| formula | space group | functional | hole effective mass [mₑ] |
|---|---|---|---|
| Au2(S2O5)(SO3)2 | #15 | ML-r2SCAN | 5.8 |
| K3Ga3PtO8 | #166 | ML-r2SCAN | 2.68 |
| ordered In0.75Al0.25Se | #156 | ML-r2SCAN | 0.49 |
| In2GeF6 | #225 | ML-r2SCAN | 2.98 |